Estimates, from a fitted model

For each compound: ML-estimated band gap [electronvolts]; ML-estimated atomic volume [Å³]; ML-estimated dielectric constant; ML-estimated bulk modulus B [GPa]; ML-estimated thermal conductivity [W/(m K)]
La0.9Yb0.1Zn3P3, 0.44 20.2 23.4 71 2.63
CuPSe, 1.0 19.44 12.1 73 2.96
In15.5Bi10.5S38, 1.4 23.5 35.0 40 0.86
Al3ErS6, 3.1 20.8 13.1 57 1.53
CrO2Ta, 0.55 11.16 16.3 190 12.6
As2Li2Ti (P-3m1), 0.20 17.41 29.6 49 2.93
BaRbSb, 1.3 44.1 13.1 20 0.81
Cu2MgSrTe4, 0.58 26.2 16.6 43 1.61
Li2P2PbO7, 4.8 12.39 14.9 50 1.49
Al3CeS6 (P21/m), 2.2 21.1 12.8 53 1.48
Co0.29Cu1.71O, 2.3 12.56 8.2 110 2.96
SrHf0.4Zr0.6N2, 1.6 14.40 119 160 4.37
La2ZnMo0.94W0.06O6, 1.1 12.73 22.4 150 2.55
AlKP2S6, 3.5 24.0 8.3 20 1.39
Ag2Al2Cr6GeSe15, 1.1 21.6 11.9 64 1.19
ScCl2, 1.8 23.3 7.6 25 5.4
Tl0.98In0.9Sn0.02Se2, 1.4 28.0 25.2 24 0.52
Bi4EuS7, 0.9 25.5 53 45 0.78
CdFe2Se4SiTe, 1.4 24.2 12.1 41 1.30
CaO10Pr2Ti3, 3.3 12.20 62 160 1.44
beryllium diphosphide (BeP2), 1.7 16.01 9.2 80 37.9
VCoO2, 1.0 10.10 16.5 170 7.0
Mn2MoNi3O10, 1.5 10.35 12.8 150 3.63
Li1.4Rb0.6MnBr4, 4.3 28.2 6.9 17 0.71